triclinic ScAm3Cs4C8O24 in P1, No. 1
functional: ML-HSE
estimated bandgap energy: 2.9 eV

monoclinic AlIn4S6 in Cc, No. 9
functional: ML-HSE
estimated bandgap energy: 0.3 eV

trigonal BiCu2YK2F12 in P-3m1, No. 164
functional: ML-HSE
estimated bandgap energy: 4.5 eV

tetragonal Sn3In8MoMg4As16 in I-4m2, No. 119
functional: ML-HSE
estimated bandgap energy: 0.5 eV

rhombohedral Co2Se3 (dicobalt triselenide) in R-3, No. 148
functional: ML-HSE
estimated bandgap energy: 0.0 eV

cubic PbBi2Sn2La2F20 in Fm-3m, No. 225
functional: ML-HSE
estimated bandgap energy: 5.1 eV

trigonal Be2MgN2 in P-3m1, No. 164
functional: ML-G0W0 with spin-orbit coupling
estimated bandgap energy: 6.4 eV

Y8Zr4Al11Ni9 in P4/mmm
functional: ML-HSE
estimated bandgap energy: 0.0 eV

rhombohedral Mo7Gd7O30 in R-3, No. 148
functional: ML-HSE
estimated bandgap energy: 1.2 eV

cubic LiF (lithium fluoride) in F-43m, No. 216
functional: ML-HSE
estimated bandgap energy: 10.0 eV

Sc3TaO7 in C2221
functional: ML-HSE
estimated bandgap energy: 5.0 eV

Cd2BeSe3 in Cmc21
functional: ML-GW (G0W0 from r2SCAN)
estimated bandgap energy: 2.7 eV

rhombohedral TcTl6AlF13 in R-3m, No. 166
functional: ML-HSE
estimated bandgap energy: 3.8 eV

tetragonal WScBaKO6 in P4/nmm, No. 129
functional: ML-GW (G0W0 from HSE06)
estimated bandgap energy: 4.4 eV

monoclinic W4Ba7O19 in C2/m, No. 12
functional: ML-HSE
estimated bandgap energy: 4.2 eV

triclinic ScPbNaF6 in P-1, No. 2
functional: ML-HSE
estimated bandgap energy: 6.7 eV